Surrogate-model predictions.

We ran ML-r²SCAN+rVV10 on In (101) deposited on PtSi (011) and found that its separation between the metal and substrate slabs is 1.99 angstrom.

We ran ML-r2SCAN meta-GGA on V4Au2Ga [Cmmm] and found that its SOC-corrected cohesive energy is 4.25 eV per atom.

We ran ML-r2SCAN meta-GGA on SmYFe6 [Imma] and found that its free-carrier plasma energy without interband screening is 3.19 eV.

When BaP3 [C2/m] is calculated with ML-r2SCAN meta-GGA, the polaron binding energy for electrons is 16 meV.

When Nb (110) deposited on ε-TaN-type TaN (11−20) is calculated with ML-r²SCAN+rVV10 (remark: this method failed a lab check), the adhesion energy Wad (capped at twice the metal's surface energy) is 3.70 J m⁻².

When Pd3AuS6 [P2/m] is calculated with ML-optB86b-vdW, the ρ is 6.21 g/cc.

We ran ML-HSE06 hybrid DFT on InMoO4 [P4/nbm] and found that its birefringence is 0.071.

We ran ML-r²SCAN+rVV10 on ErMg (110)/Cu3VS4 (110) and found that its interface dipole is -0.29 eV.